According to ML-r2SCAN, Pd6Ag2As (Fm-3m) (remark: probably metallic, and in good metals electrons carry most of the heat) has a κL,min of 0.653 W m-1 K-1.

At the ML-r²SCAN with HSE06 band edges level, Ni on V's site in Ag2VO2(AsO4) (P-1) (in the growth that favours it most) (remark: further charges may be stable) shows a formation energy at the VBM for charge state +2 of 2.53 eV.